- a-Al$_{0.55}$Nb$_{0.29}$Si$_{0.16}$O$_{1.87}$: ML-r2SCAN+rVV10 (remark: a learned potential made the glass) ρ 3.55 g cm⁻³
- amorphous Si68Y32 oxide: ML-DFT (r2SCAN) (remark: a learned potential made the glass) estimated energy gap including band tails 4.73 eV
- PbTiO$_{3}$–Sr$_{0.5}$Pb$_{0.5}$HfO$_{3}$ heterointerface on a (001) PbZrO$_{3}$ substrate: an ML model of a dielectric-dependent hybrid + SOC (remark: this method failed a lab check) valence band offset (PbTiO$_{3}$ relative to Sr$_{0.5}$Pb$_{0.5}$HfO$_{3}$) 0.23 eV
- Ba2CuTaS6 [P-3m1]: ML-DFT (r2SCAN) estimated electronic band gap 0.00 eV